Estimated by a model fitted to DFT

ML-r²SCAN+rVV10 run on Fm-3m Al (111)/Fddd RuGa2 (111) interface (remark: this method failed a lab check: work of separation) finished: work of separation = 2.15 J/m²
ML-r²SCAN+rVV10 run on Pm-3m ZrRu (100)/I-42d CuAlS2 (110) interface (remark: this method failed a lab check: work of separation) finished: work of separation = 2.33 J/m²
ML-r²SCAN+rVV10 run on R32 Ni3S2(01-12) on Pm-3n Mo3Ga(110) finished: work of separation = 4.41 J/m²
ML-r²SCAN+rVV10 run on P-6m2 WC (10-10)/P6_3/mmc AuSn (10-11) interface finished: work of separation = 2.18 J/m²
ML-r²SCAN+rVV10 run on I4/m Nb5Se4 (110)/Fm-3m Na2Te (110) interface (remark: this method failed a lab check: work of separation) finished: work of separation = 0.67 J/m²
ML-r²SCAN+rVV10 run on P4/mbm Hf3Si2(100) on I-43d Y2C3(110) finished: work of separation = 3.51 J/m²
ML-r²SCAN+rVV10 run on R-3c Zr3O (0001)/Im-3m Nb (110) interface finished: work of separation = 4.31 J/m²
ML-r²SCAN+rVV10 run on Pm-3m ScPt3(100) on P63/mmc PtSn(10-11) finished: work of separation = 3.06 J/m²